Machine-learning estimates for real and hypothetical materials (not calculations).

ML-r2SCAN gives a neutral Rh vacancy defect in RhTaO₄ [Pnc2, orthorhombic] (μ_Rh at the Rh-rich limit) a change in total magnetic moment of 2.25 μB.
ML-r²SCAN+rVV10 gives a neutral Te vacancy defect in Bi₈Te₉S₃ [P1̄, triclinic] (μ_Te at the Te-rich limit) a change in total magnetic moment of 0.00 μB.
ML-r²SCAN+rVV10 predicts that a neutral Si vacancy in SiO2 [Ibam] (Si-rich) has a change in total magnetic moment of 0.13 μB.
ML-r2SCAN predicts that a neutral Sc vacancy in ScHf4Se8 [R-3m] (Sc-rich) has a change in total magnetic moment of 0.00 μB.
ML-r2SCAN predicts that a neutral Al vacancy defect in CuInAl₄Se₈ [F4̄3m, cubic] (μ_Al at the Al-rich limit) has a change in total magnetic moment of 0.95 μB.
ML-r2SCAN predicts that a neutral Ge vacancy in Sc2CuIr4Ge3 [P-4m2] (Ge-rich) has a change in total magnetic moment of 0.01 μB.
ML-r2SCAN predicts that a neutral Hf vacancy defect in Hf₃Be₂Pt₄Rh [P2/m, monoclinic] (μ_Hf at the Hf-rich limit) has a change in total magnetic moment of 0.01 μB.
ML-r2SCAN gives a neutral H vacancy in C15H6CuN7S [Pmn21] (H-rich) a change in total magnetic moment of 0.96 μB.
ML-r2SCAN predicts that a neutral S vacancy in GeS2 [P3221] (S-rich) has a change in total magnetic moment of -0.01 μB.
ML-r2SCAN gives a neutral Y vacancy in Y2O3 [P-3m1] (Y-rich) a change in total magnetic moment of 1.09 μB.
ML-r2SCAN gives a neutral Pd vacancy defect in Zn₄PdAg₃ [P4/mmm, tetragonal] (μ_Pd at the Pd-rich limit) a change in total magnetic moment of 0.00 μB.
ML-r2SCAN gives a neutral B vacancy defect in Ti₇B₄C₄ [Immm, orthorhombic] (μ_B at the B-rich limit) a change in total magnetic moment of 0.00 μB.
ML-r2SCAN gives a neutral Sb vacancy defect in GdSbSiO₆ [P312, trigonal] (μ_Sb at the Sb-rich limit) a change in total magnetic moment of 0.51 μB.
ML-r2SCAN predicts that a neutral Sb vacancy defect in CuInO(SbO₄) [Pnma, orthorhombic] (μ_Sb at the Sb-rich limit) has a change in total magnetic moment of 1.03 μB.
ML-r2SCAN gives a neutral O vacancy defect in SrSi₂O₅ [Pbam, orthorhombic] (μ_O at the O-rich limit) a change in total magnetic moment of 0.00 μB.
ML-r²SCAN+rVV10 predicts that a neutral Se vacancy defect in MgAlAsSe [R3m, rhombohedral] (μ_Se at the Se-rich limit) has a change in total magnetic moment of 0.00 μB.
ML-r2SCAN gives a neutral O vacancy defect in BaSbO₃ [C2/m, monoclinic] (μ_O at the O-rich limit) a change in total magnetic moment of 0.00 μB.
ML-r2SCAN predicts that a neutral Sb vacancy defect in V₃Cr₂Sb₁₀ [C2, monoclinic] (μ_Sb at the Sb-rich limit) has a change in total magnetic moment of 0.61 μB.
ML-r2SCAN gives a neutral Ga vacancy defect in copper(I) gallium oxide [P6₃/mmc, hexagonal] (μ_Ga at the Ga-rich limit) a change in total magnetic moment of 2.89 μB.
ML-r2SCAN gives a neutral Ta vacancy defect in Ta₂O(SeO₄)₂ [P1̄, triclinic] (μ_Ta at the Ta-rich limit) a change in total magnetic moment of 1.05 μB.
ML-r2SCAN predicts that a neutral Al vacancy defect in Hf₂Al₃ [Fdd2, orthorhombic] (μ_Al at the Al-rich limit) has a change in total magnetic moment of 0.00 μB.
ML-r2SCAN predicts that a neutral Ge vacancy defect in NbGeSb [P4/nmm, tetragonal] (μ_Ge at the Ge-rich limit) has a change in total magnetic moment of 0.00 μB.
ML-r2SCAN gives a neutral Ga vacancy defect in ScGa₃ [Pm3̄m, cubic] (μ_Ga at the Ga-rich limit) a change in total magnetic moment of 0.00 μB.
ML-r2SCAN predicts that a neutral Ca vacancy defect in CaAlTaO₅ [C2/c, monoclinic] (μ_Ca at the Ca-rich limit) has a change in total magnetic moment of 0.24 μB.
ML-r2SCAN predicts that a neutral Pa vacancy in Pa2Ti9Au4N10 [P21] (Pa-rich) has a change in total magnetic moment of 0.01 μB.
ML-r2SCAN predicts that a neutral Zr vacancy defect in Zr₃GaO [Cmcm, orthorhombic] (μ_Zr at the Zr-rich limit) has a change in total magnetic moment of 0.00 μB.
ML-r2SCAN gives a neutral S vacancy defect in orthorhombic silver gallium disulfide (μ_S at the S-rich limit) a change in total magnetic moment of 0.00 μB.
ML-r2SCAN predicts that a neutral O vacancy defect in La₃Al₁₀In₃O₂₄ [Ia3̄d, cubic] (μ_O at the O-rich limit) has a change in total magnetic moment of 0.00 μB.
ML-r2SCAN gives a neutral Ra vacancy in Ra3Al4O9 [P-1] (Ra-rich) a change in total magnetic moment of 2.11 μB.
ML-r2SCAN gives a neutral Y vacancy defect in HfYC₂ [P4/mmm, tetragonal] (μ_Y at the Y-rich limit) a change in total magnetic moment of -0.01 μB.
ML-r2SCAN gives a neutral Nb vacancy in LaNbO4 [P-1] (Nb-rich) a change in total magnetic moment of 0.99 μB.
ML-r2SCAN gives a neutral vanadium vacancy defect in V₂OsGa₂ [P4/mnc, tetragonal] (μ_V at the V-rich limit) a change in total magnetic moment of 0.86 μB.